Formula  Symmetry  System  Functional  Remark  Result
SiC16.6N2.4 glass (3.354 g/cc)  -  -  ML-r2SCAN+rVV10  a learned potential made the glass  tensile modulus 673 GPa
GeSe2  I-42d  interstitial H  an ML model of the study of a defect (r2SCAN+rVV10, against HSE06's band edges)  further charges may be stable  defect formation energy (DFE) with EF at the center of the band gap, under defect-favoring growth conditions 1.5 eV